Actually the ML-estimated total thermal conductivity of cubic AlV4Te8 (F-43m) is 1.34 W/(m K).

Actually the ML-estimated Knoop hardness of KZrAgSe3 is 238 HV.

Actually the ML-estimated static dielectric constant of KAgMoO4 [Fd-3m] is 9.4.

Actually the ML-estimated band gap of Eu2Ge3O3S6Zn is 2.41 eV.